Read every value below as a machine-learned estimate of what the stated method would give, not as a calculation or measurement. Some random noise has been added.

As for C occupying one Ge site where YIr2 (relaxed from COD 2310885) meets Ge(110) (remark: an idealized interface), the dopant segregation energy (positive if the dopant prefers the semiconductor interior to every interface site) with ML-predicted r2SCAN comes out at -0.5 eV.
For N on the Sb sublattice and the Ag interstitial side by side in zinc-blende GaSb (remark: all defects neutral), ML-predicted HSE06 gives the pair binding energy as 0.6 eV.
Within the ML-predicted HSE06 approximation, the neutral-state binding energy for one Se atom in place of a host F atom and C at a site normally held by F in adjacent positions in the CaF2 lattice takes the value 3.6 eV.
Density functional theory with ML-predicted r2SCAN+rVV10 puts the relaxed work of separation (impurity left on the energetically preferred surface) for the interface between Mo(110) and NbC(001) (rock salt structure) containing O at a dose of 6.0e14 cm^-2 (remark: this method has passed no lab check, and failed one on pairs that react) at about 1.16 J/m².
The predicted pair binding energy for Nb on the Ca sublattice as a nearest neighbour of an interstitial N atom in CaF2 (remark: all defects neutral), using ML-predicted HSE06, is 7.06 eV.
What does ML-predicted HSE06 give for the trapping energy (energy released when the neutral cluster binds one more neutral interstitial) of a single Au interstitial added to a vacancy with one In on neighbouring lattice sites in Ge? 3.9 eV.
For the S vacancy and a single C atom replacing S side by side in bulk 2H-WS2, the defect binding energy (pair and separate parts all uncharged, positive means bound) expected from ML-predicted HSE06 is 1.22 eV.
ML-predicted HSE06 puts the pair stabilization energy (energy saved by combining two neutral defects into a neutral complex) for the Na_Ge substitutional defect with one Ti atom in an interstitial position as its nearest neighbour in GeO2 (P3121) at 8.1 eV.
Note that the ML-predicted HSE06 association energy (energy released on pairing, with all species neutral) for the Ta-on-Ge substitution next to a single Fe interstitial in germanium is 2.2 eV.
